Estimates for ideal, clean interfaces

Within estimated r²SCAN+rVV10, the Mo₂C(010)/CrB₄(001) interface is found to have a work per unit area to separate the interface into two free surfaces of 5.58 J/m^2.
Within estimated r²SCAN+rVV10, the Nb₃Pt(111)/PtCoO₂(0001) interface is found to have a work per unit area to separate the interface into two free surfaces of 6.34 J/m^2.
the TiSe(101̄0)/NbGa₃(001) interface was studied in estimated r²SCAN+rVV10, where its work per unit area to separate the interface into two free surfaces equals 1.51 J/m^2.
the Rh(111)/V₅Si₃(100) interface was studied in estimated r²SCAN+rVV10, where its work per unit area to separate the interface into two free surfaces equals 5.58 J/m^2.